{"compound": "amorphous Ge31S53Se16", "method": "an ML model of a learned potential", "ρ [g/cm3]": 2.7}
{"compound": "amorphous 59HfO2–37TiO2–4SiO2 (mol%)", "method": "ML-r2SCAN with HSE06's shift", "remark": "a learned potential made the glass; this method failed a lab check", "estimated optical gap E_opt from Tauc extrapolation [eV]": 4.3}
{"compound": "NiBr2", "space_group": "R-3m", "system": "Ni migration by the vacancy mechanism, charge: 2, path: the easiest", "method": "ML-r2SCAN+U+rVV10 on a learned potential's paths", "migration barrier [eV]": 1.0}
{"compound": "sodium strontium cobalt fluoride NaSrCoF6", "space_group": "P21/c, No. 14", "method": "ML-HSE06", "ε_inf": 2.2}
{"compound": "GeV(BO3)2", "space_group": "R-3, No. 148", "method": "ML-r²SCAN", "estimated bandgap [eV]": 1.7}
{"compound": "YVB4", "space_group": "P6/mmm", "system": "(10-12) surface", "method": "an ML model of the study of adsorption in HSE06 (starting from r2SCAN's structures)", "HSE06 adsorption energy of H [eV]": -1.2}
{"compound": "CH2O2·HF", "space_group": "Pnma, No. 62", "method": "ML-HSE06", "ε_inf": 2.1}
{"compound": "Ir2PtAl3 intermetallic", "space_group": "P-6c2, No. 188", "system": "(10-12) surface", "method": "ML-r²SCAN", "vacuum work function [eV]": 4.7}